Estimates from a network trained on simulations for real and hypothetical materials (not simulated directly):

ML-r2SCAN meta-GGA run on (100) MgGa₃Al surface (space group Cmce, no. 64) finished: work function Φ = 4.18 eV
ML-r2SCAN meta-GGA run on Zr₂Tl₂N (space group P3̄m1, no. 164), neutral vacant nitrogen site, N-rich limit finished: defect formation enthalpy ΔH_f = 3.87 eV
ML-r2SCAN meta-GGA run on Mg4Mn (space group I4/m) finished: plasma frequency = 4.88 eV
ML-HSE06 + SOC run on InGaAs (43.75% In)–In₀.₇₅Ga₀.₂₅As₀.₂₅P₀.₇₅ heterointerface, pseudomorphic on In₀.₄₃₇₅Ga₀.₅₆₂₅As(110) (remark: this method failed a lab check) finished: conduction-band offset (second layer minus the first layer) = 0.20 eV
ML-r2SCAN+rVV10 run on PdTe₂ contact to InSe monolayer finished: W_ad (unrelaxed) = 0.28 J/m2
ML-r2SCAN meta-GGA run on amorphous Nb63Y19Si12Al6 oxynitride with 50% N (remark: a learned potential made the glass) finished: static relative permittivity ε_r = 24.9
ML-r2SCAN meta-GGA run on (011) C₇H₁₀F₆O₄ surface (space group P2₁, no. 4) finished: ionization energy = 7.14 eV
ML-r2SCAN meta-GGA run on Zr (space group P6₃/mmc, no. 194), Se in dilute solid solution finished: E_sol relative to the pure solute element = -1.16 eV
ML-r2SCAN meta-GGA run on Lu₃SiSe₂ (space group P3̄m1, no. 164) finished: G = 54 GPa
ML-HSE06 + SOC run on InP–InAlAs (43.75% In) heterointerface, pseudomorphic on GaAs(001) (remark: this method failed a lab check) finished: conduction-band offset (second layer minus the first layer) = 0.37 eV
ML-r2SCAN meta-GGA run on LaNi₂B₂C (space group I4/mmm, no. 139), B–Ni antisite pair, charge: 0 finished: site-exchange energy for two neighboring atoms = 2.31 eV
ML-DD-RSH-CAM run on CsLi₃I₄ (space group Pm, no. 6), vacant iodine site (remark: further charges may be stable) finished: (0/−1) acceptor level above the valence band = 5.20 eV
ML-r2SCAN meta-GGA run on O-terminated diamond(110) covered by La₂Sn₅ finished: interface energy per unit area = -1.39 J/m2
ML-r2SCAN+rVV10 run on orthorhombic PtSi(100) deposited on rhombohedral BiAlO₃(112̄0) (remark: this method failed a lab check) finished: work of separation = 2.26 J/m2
ML-HSE06 + SOC run on AlGaSb (37.5% Al)–InAsSb (6.25% Sb) heterointerface, pseudomorphic on InP(001) (remark: this method failed a lab check) finished: valence-band offset (first layer minus the second layer) = 0.47 eV
ML-r2SCAN meta-GGA run on amorphous Si₀.₇₁Al₀.₂₉O₀.₉₃N₀.₆₂ (remark: a learned potential made the glass) finished: predicted bandgap energy with band tails included = 3.64 eV
ML-r2SCAN+rVV10 run on cubic BaNbO₃(100) deposited on rhombohedral RbTbS₂(101̄1), coincidence cell 3 (remark: this method failed a lab check) finished: work of separation = 0.71 J/m2
ML-r2SCAN+rVV10 run on amorphous Hf82Mg18 oxynitride with 69% N (remark: a learned potential made the glass) finished: tensile modulus = 161 GPa
ML-r2SCAN with HSE06 band edges run on GaAlN₂ (space group Pmc2₁, no. 26), oxygen atom occupying a nitrogen lattice site, at the defect's most favorable μ limit (remark: further charges may be stable) finished: defect formation energy at mid-gap = 0.29 eV
ML-DD-RSH-CAM run on Sr₉MgSn₅Se₁₇O₃ (space group Cmcm, no. 63), vacant selenium site (remark: further charges may be stable) finished: (+1/0) donor level above the valence band = 1.22 eV
an ML model of the study of a defect (r2SCAN+rVV10, against HSE06's band edges, with one trapped carrier's self-interaction removed) run on BH₂I (space group P3̄m1, no. 164), arsenic atom occupying an iodine lattice site (remark: further charges may be stable) finished: mid-gap defect formation energy in the most favourable chemical-potential limit = 2.71 eV
ML-r2SCAN meta-GGA run on (311) AlMgPd₂ surface (space group Fm3̄m, no. 225) finished: work function Φ = 3.99 eV
ML-r2SCAN meta-GGA run on Zr₂TiGa₉Fe (space group P3̄, no. 147) finished: predicted band gap = 0.00 eV
ML-GW (G0W0 from r2SCAN) run on Sr₂ScNbO₆ (space group P2, no. 3) finished: predicted band gap = 5.15 eV
ML-r2SCAN meta-GGA run on Al (space group P63/mmc), dilute Ba solute finished: E_sol relative to the pure solute element = 2.82 eV
ML-r2SCAN meta-GGA run on Na7LiSb8Se24 (space group R3) finished: electronic part of the relative permittivity at the r²SCAN level = 7.80
ML-r2SCAN meta-GGA run on Cu4TeS3 (space group P3m1) finished: predicted band gap = 0.00 eV
ML-r2SCAN+rVV10 run on TiCdAl₂As₄ (space group I4̄, no. 82), temp. 300 K finished: κ_lat without phonon-isotope scattering = 9.7 W m-1 K-1
ML-HSE06 hybrid DFT run on SmIn3Br12 (space group P1) (remark: 4f levels left out) finished: predicted band gap = 3.84 eV
ML-r2SCAN meta-GGA run on Li₂MgF₄ (space group P4₁22, no. 91) finished: effective mass of holes = 11.7 m0
ML-r2SCAN meta-GGA run on AlTe (space group P6₃/mmc, no. 194), temp. 300 K finished: κ_lat without phonon-isotope scattering = 17.8 W m-1 K-1
an ML model of a dielectric-dependent hybrid + SOC run on LaInO₃–CaZrO₃ heterointerface, pseudomorphic on SrHfO₃(001) (remark: this method failed a lab check) finished: conduction-band offset (second layer minus the first layer) = 0.57 eV